ML estimates for possibly hypothetical materials (not calculations):

When amorphous zirconium-tantalum-molybdenum-phosphorus (38 at.% Zr, 28 at.% Ta, 11 at.% Mo and 23 at.% P) is calculated with ML-r2SCAN meta-GGA (remark: a learned potential made the glass), the density is 9.19 g/cm³.

When melt-quenched amorphous Si$_{18}$Zr$_{16}$Al$_7$O$_{20.1}$N$_{38.9}$ is calculated with ML-r2SCAN+rVV10 (remark: a learned potential made the glass), the density is 4.15 g/cm³.

When melt-quenched amorphous Nb-Mg-Ti-B-O (cation ratio Nb:Mg:Ti:B = 60:18:14:8) is calculated with ML-r2SCAN+rVV10 (remark: a learned potential made the glass), the density is 4.16 g/cm³.

When amorphous Na65Ti18Fe17 is calculated with ML-r2SCAN meta-GGA (remark: a learned potential made the glass), the density is 2.69 g/cm³.

When melt-quenched amorphous Ta-Sn-O (cation ratio Ta:Sn = 51:49) is calculated with ML-r2SCAN+rVV10 (remark: a learned potential made the glass), the density is 7.21 g/cm³.

When amorphous zirconium-titanium (51 at.% Zr and 49 at.% Ti) is calculated with ML-r2SCAN meta-GGA (remark: a learned potential made the glass), the density is 5.72 g/cm³.

We ran ML-r2SCAN meta-GGA on melt-quenched amorphous cobalt-titanium-silicon-boron (17 at.% Co, 15 at.% Ti, 35 at.% Si and 33 at.% B) (remark: a learned potential made the glass) and found that its density is 4.91 g/cm³.

We ran ML-r2SCAN+rVV10 on amorphous Hf56Al36Si8 oxide (remark: a learned potential made the glass) and found that its density is 7.06 g/cm³.

We ran ML-r2SCAN+rVV10 on melt-quenched amorphous Mg-Te-Zr-O (cation ratio Mg:Te:Zr = 42:36:22) (remark: a learned potential made the glass) and found that its density is 4.80 g/cm³.

We ran ML-r2SCAN+rVV10 on melt-quenched amorphous silver-germanium-tellurium (9 at.% Ag, 51 at.% Ge and 40 at.% Te) (remark: a learned potential made the glass) and found that its density is 5.82 g/cm³.

We ran ML-r2SCAN+rVV10 on amorphous Si75In18Sn7 oxide (remark: a learned potential made the glass) and found that its density is 3.20 g/cm³.

When amorphous In32Te68 is calculated with ML-r2SCAN+rVV10 (remark: a learned potential made the glass), the density is 5.72 g/cm³.

When amorphous iron-strontium-boron (80 at.% Fe, 5 at.% Sr and 15 at.% B) is calculated with ML-r2SCAN meta-GGA (remark: a learned potential made the glass), the density is 6.88 g/cm³.

We ran ML-r2SCAN+rVV10 on melt-quenched amorphous Zr-Ta-Nb-O (cation ratio Zr:Ta:Nb = 70:22:8) (remark: a learned potential made the glass) and found that its density is 6.08 g/cm³.

We ran ML-r2SCAN+rVV10 on melt-quenched amorphous gallium-germanium-selenium (17 at.% Ga, 32 at.% Ge and 51 at.% Se) (remark: a learned potential made the glass) and found that its density is 4.81 g/cm³.

When amorphous Si70Ir20Y10 oxynitride with 23% N is calculated with ML-r2SCAN+rVV10 (remark: a learned potential made the glass), the density is 3.99 g/cm³.